compound	symmetry	case	method	remark	result
Mg2MnP2O8	P21/c, no. 14	-	ML-r2SCAN+U	-	predicted band gap 4.27 eV
sulvanite-type VCu3Se4	-	H interstitial	ML-HSE06	further charges may be stable	transition level above valence band (0/-1) 1.06 eV